Calculated results with some random noise added

- monoclinic HfO2, Lu on Hf's site next to Y on Hf's site: approximate HSE06 (remark: the host may rearrange around Lu_Hf–Y_Hf(+2); the host may rearrange around Y_Hf(+1)) stabilization energy of the pair in Lu_Hf(+1) + Y_Hf(+1) → Lu_Hf–Y_Hf(+2) 0.8 eV